Estimated by a model fitted to DFT

[ML-predicted r2SCAN+rVV10] hexagonal HfB2(0001) covered by bcc Ta(100): work per unit area to separate the interface into two free surfaces = 6.32 J/m2
[ML-predicted r2SCAN+rVV10] rhombohedral Ba3Nb2O8(01-12) covered by cubic SrZrO3(110): work per unit area to separate the interface into two free surfaces = 1.24 J/m2